# Neural-network predictions for materials that may not exist (not simulated directly)

Calculations on Cs$_2$Al$_2$Sn$_3$O$_{10}$ [Fdd2] with ML-r2SCAN yield an electron polaron effective mass of 0.62 m_e. With ML-r2SCAN, we obtain for ScMgRhCu [F$\bar{4}$3m] an interband ε$_2$ at 0.5 eV of 84. Calculations on BaAu2Si2 [P-4] with ML-r2SCAN yield an estimated E$_g$ (with SOC) of 0.00 eV. With ML-r2SCAN, we obtain for RhGeS [P2$_1$] an estimated change in band gap per unit volumetric strain of -0.99 eV. Calculations on Lu$_8$GeSb$_3$Te$_2$Se$_2$ [Pmn2$_1$] with ML-r2SCAN+rVV10 yield a spectral extent of optical hyperbolicity of 0.000 eV. Calculations on GdMo$_2$Al$_4$ [I4/mmm] with ML-r2SCAN yield a mean interband ε″ (800–2500 nm) of 31.2. With ML-r2SCAN, we obtain for rubidium tetraborate (Rb$_2$B$_4$O$_7$) [Pm] an estimated change in band gap per unit volumetric strain of -4.97 eV. With ML-r2SCAN, we obtain for BaPb3Cl4F4 [P4mm] a m$_e$* in the ab plane of 0.41 m_e. Calculations on lithium magnesium phosphate (LiMgPO$_4$) [Cmcm] with ML-r2SCAN yield an ε$_0$ − ε$_∞$ of 5.3. Calculations on La$_2$Rh$_3$CuSb$_4$ [P$\bar{4}$m2] with ML-r2SCAN yield a worst-axis ρ$_{0λ}$ of 34.2 ×10⁻¹⁶ Ω m². Calculations on YMg$_3$Al$_2$ [C2/m] with ML-r2SCAN yield an interband ε$_2$ at 0.75 eV of 53. With ML-r2SCAN, we obtain for Mg$_3$Pt$_2$Cu [Pbam] (remark: probably metallic, and in good metals electrons carry most of the heat) a κ$_L$,min of 0.727 W/(m K).